At the ML-r2SCAN level, RbLi6NpO6 (R-3m) shows an energy change from FM to the most stable non-FM ordering of 0 meV per magnetic atom.
At the ML-r2SCAN level, BiW (Fd-3m) shows a predicted electronic band gap E_g with SOC included of 0.00 eV.
At the ML-r2SCAN+rVV10 level, Na3TaSeS3 (R3m) shows a hole DOS effective mass of 6.1 m_e.
At the ML-r2SCAN+rVV10 level, SrAg2Bi2 (P4/nmm) shows a bare intraband plasma frequency ħω_p of 4.39 eV.
According to ML-r2SCAN, ErNi2B2N (I4/mmm) has a real part ε_1 of the complex permittivity for 633 nm light of 1.1.
According to ML-r2SCAN+rVV10, C2/c Y2SiO5(20-1) on P2/c InTaO4(110) has a smallest cross-interface atomic separation of 2.03 Å.
According to ML-r2SCAN, against HSE06's band edges, a platinum substitutional on bismuth (PtBi) in Bi3ScO6 (R-3) has an ionisation energy of the defect's deepest level with respect to the closer band edge of 1.47 eV.
According to ML-r2SCAN, Sr2Cu4MoGe3 (P21/m) has a C_abs/V of a small sphere in water (400–700 nm) of 18.3 μm²/μm³.
According to ML-r2SCAN+U, BiZnS3 (C2/c) has an average speed of sound of 2.04 km/s.
At the ML-r2SCAN level, In4RhBi2 (I4/mcm) (remark: probably metallic, and in good metals electrons carry most of the heat) shows a theoretical minimum κ_L of 0.377 W m-1 K-1.
At the ML-r2SCAN+U level, BaCuTeO6 (P-4) shows a conduction-band effective mass parallel to the ab plane of 6.8 m_e.
According to ML-HSE06, a MgGeN2(010) slab (Pna2_1) (from the bulk band edges) has an electron affinity of 2.17 eV.